Estimated by a model fitted to DFT

## 4H-SiC, Ga_Si-In_C pair
ML-HSE06 results
remark: shallow levels aren't counted
transition level above valence band (-1/-2): 2.5 eV

## HfO2 in Pca21, F on O's site next to interstitial Fe
ML-predicted HSE06 results
binding energy (positive if they attract) (Fermi level at mid-gap): -0.13 eV